Output of a DFT surrogate for possibly hypothetical materials

Calculations on WCuSi2 [#4] with ML-r2SCAN yield a plasma frequency of 2.63 eV. With ML-r2SCAN, we obtain for MoCoSi [#74] a plasma frequency of 2.60 eV. Calculations on VPd6Cu [#123] with ML-r2SCAN yield a plasma frequency of 3.74 eV. Calculations on ZnAg2 [#139] with ML-r2SCAN yield a plasma frequency of 9.13 eV. Calculations on YZn12 [#139] with ML-r2SCAN yield a plasma frequency of 5.79 eV. Calculations on Y4PdAu3 [Pmmm] with ML-r2SCAN yield a plasma frequency of 5.35 eV. With ML-r²SCAN+rVV10, we obtain for LaSi2Bi2 [C2/m] a plasma frequency of 4.01 eV. Calculations on ScPd6Ir [#225] with ML-r2SCAN yield a plasma frequency of 4.50 eV. Calculations on Ga3Fe7Si2Ru4 [#123] with ML-r2SCAN yield a plasma frequency of 3.16 eV. With ML-r2SCAN, we obtain for TiWC2 [#194] a plasma frequency of 1.65 eV. Calculations on Ca2PdAs [#38] with ML-r²SCAN+rVV10 yield a plasma frequency of 2.79 eV. With ML-r2SCAN, we obtain for Ba3Sc6Al14Zn [#74] a plasma frequency of 2.33 eV. Calculations on In8Sn2Bi [C2/m] with ML-r2SCAN yield a plasma frequency of 6.32 eV. Calculations on Ca4In2Ir [#166] with ML-r2SCAN yield a plasma frequency of 2.85 eV. Calculations on TiVMoHg [#99] with ML-r2SCAN yield a plasma frequency of 3.43 eV. Calculations on Sc2Pd3Si4 [#6] with ML-r2SCAN yield a plasma frequency of 3.38 eV.